Output of a DFT surrogate for real and hypothetical materials

Rh$_2$Mo$_2$Ta$_7$Hf (R-3m); ML-r²SCAN; absorption cross section per particle volume (C$_{abs}$/V) for a small sphere immersed in water, 400 to 700 nm: 10 μm²/μm³
Pt4Ir3In (I4/mmm); ML-r²SCAN; absorption cross section per particle volume (C$_{abs}$/V) for a small sphere immersed in water, 400 to 700 nm: 11 μm²/μm³
Au$_4$Pd$_6$Cu$_4$Ti$_2$Ta (P-3m1); ML-r²SCAN; absorption cross section per particle volume (C$_{abs}$/V) for a small sphere immersed in water, 400 to 700 nm: 11 μm²/μm³
WCoZr (Imma); ML-r²SCAN; absorption cross section per particle volume (C$_{abs}$/V) for a small sphere immersed in water, 400 to 700 nm: 10 μm²/μm³